Estimated by a model fitted to DFT

| Compound | Space group | Case | Method | Remark | Result |
|---|---|---|---|---|---|
| 2H-MoS2 | P63/mmc | B on Mo's site next to interstitial Na | estimated hybrid DFT (HSE06) | shallow levels aren't counted | transition level above valence band (0/-1) 0.27 eV |
| bixbyite indium sesquioxide | Ia-3 | nearest-neighbor B_{In}–Cr_{i} pair | ML-predicted hybrid DFT (HSE06) | - | binding energy (positive if they attract) (B_In(0) + Cr_i(+3) → B_In–Cr_i(+3)) 1.31 eV |
| silicon nitride | P6_3/m | interstitial Al diffusion, β-phase, q=-1 | ML-DFT (r2SCAN) | - | migration barrier 0.49 eV |
| monoclinic hafnium dioxide | - | nearest-neighbor Ba_{Hf}–Se_{O} pair | estimated hybrid DFT (HSE06) | - | binding energy (positive if they attract) (Ba_Hf(0) + Se_O(+2) → Ba_Hf–Se_O(+2)) 3.12 eV |
| gallium(III) nitride | - | nearest-neighbor Lu_{Ga}–Mn_{Ga} pair | surrogate hybrid DFT (HSE06) | shallow levels aren't counted | transition level below conduction band (0/-1) 1.47 eV |
| zinc-blende SiGe | - | nearest-neighbor Al_{Si}–B_{Ge} pair, an ordered alloy | ML-predicted hybrid DFT (HSE06) | - | binding energy (positive if they attract) (Al_Si(-1) + B_Ge(-1) → Al_Si–B_Ge(-2)) -0.31 eV |
| aluminum nitride | - | nearest-neighbor B_{Al}–Te_{N} pair | ML-predicted hybrid DFT (HSE06) | shallow levels aren't counted | transition level above valence band (0/-1) 5.25 eV |
| Ga2O3 | C2/m | Lu migration by the interstitial mechanism, β-phase, charge +3 | ML-hybrid DFT (HSE06) | - | migration barrier 1.39 eV |
| gallium(III) arsenide | - | interstitial Sn diffusion, q=+1 | surrogate DFT (r2SCAN) | - | migration barrier 1.06 eV |
| ZrSiO4 | I41/amd | Br on O's site next to Zn on Zr's site | estimated hybrid DFT (HSE06) | shallow levels aren't counted | transition level below conduction band (0/-1) 5.22 eV |
| silicon | - | complex of an interstitial H atom and an interstitial vanadium atom | estimated hybrid DFT (HSE06) | - | binding energy (positive if they attract) (Fermi level at mid-gap) 1.48 eV |
| zinc telluride | - | Te-vacancy-assisted migration of Te-site C, q=-2 | ML-predicted DFT (r2SCAN) | - | migration barrier 2.17 eV |
| zinc-blende boron arsenide | - | nearest-neighbor As_{B}–Co_{i} pair | surrogate hybrid DFT (HSE06) | shallow levels aren't counted | transition level above valence band (+2/+1) 0.47 eV |
| cadmium telluride | - | interstitial S diffusion, q=-2 | ML-DFT (r2SCAN) | - | migration barrier 1.07 eV |
| indium(III) phosphide | - | nearest-neighbor Li_{In}–Zn_{In} pair | ML-predicted hybrid DFT (HSE06) | - | binding energy (positive if they attract) (Li_In(0) + Zn_In(-1) + h⁺ → Li_In–Zn_In(0)) 0.53 eV |
| HfSiO4 | I41/amd | C on Si's site next to interstitial Mn | surrogate hybrid DFT (HSE06) | shallow levels aren't counted | transition level above valence band (-1/-2) 5.9 eV |